Estimated by a model fitted to DFT

When a P6$_{3}$/mmc BN(0001)/P4/nmm LaOF(001) stack is calculated with surrogate r2SCAN+rVV10, the interface separation energy is 0.27 J/m². When a Fm$\bar{3}$m Pd(110)/I4$_{1}$/amd ThCl$_{4}$(100) stack is calculated with surrogate r2SCAN+rVV10 (remark: this method failed a lab check: work of separation), the interface separation energy is 0.76 J/m². We ran surrogate r2SCAN+rVV10 on a F$\bar{4}$3m AlAs(100)/P4/nmm BiOCl(001) stack and found that its interface separation energy is 0.66 J/m². We ran surrogate r2SCAN+rVV10 on a Fd$\bar{3}$m LaRh$_{2}$(110)/Fm$\bar{3}$m Cu(110) stack and found that its interface separation energy is 3.24 J/m².